All values below are estimates from a machine-learned model of what the named method would give, not calculations or measurements. Some random noise has been added.

The pair binding energy (neutral charge states, negative if unbound) for Fe on the Sn sublattice with the Mn_i defect as its nearest neighbour in SnO2 (P42/mnm), according to ML-HSE06, is 3.94 eV.
The entry for the first-neighbour pair formed by Au at a site normally held by W and N occupying one S site in monolayer WS2 records the ML-HSE06 neutral binding energy (referenced to the two isolated neutral defects, positive if pairing is favoured) as about 0.7 eV.
Property: interface segregation energy (referenced to the dopant inside the semiconductor, negative if the best interface site attracts it); system: a substitutional Te atom in the interfacial region of Mo (bcc)/Si(110) (remark: an idealized interface); ML-r2SCAN value: -2.0 eV.
ML-HSE06 predicts the interstitial trapping energy for the Fe interstitial held at a monovacancy with two Sb substituted in its first shell in Ge (remark: all defects neutral) to be about 2.94 eV.
The value we adopt for the ML-HSE06 binding energy (separated minus paired, all defects neutral) of the Cr interstitial next to an extra Ta atom between lattice sites in silicon is about 0.75 eV.
Modelling the nearest-neighbour pair of F at a site normally held by Ge and a single S interstitial in SiGe with ML-HSE06, one finds that the pair stabilization energy (energy saved by combining two neutral defects into a neutral complex) is about 3.8 eV.
